Machine-learning estimates, not calculations

## monoclinic HfO$_{2}$ [P2$_{1}$/c, no. 14], La$_{\mathrm{Hf}}$-Na$_{\mathrm{Hf}}$ associate
estimated HSE06 hybrid DFT results
pairing energy for (La$_{\mathrm{Hf}}$-Na$_{\mathrm{Hf}}$)$^{+1}$ from La$_{\mathrm{Hf}}^{0}$ + Na$_{\mathrm{Hf}}^{+1}$ (positive if bound): 0.8 eV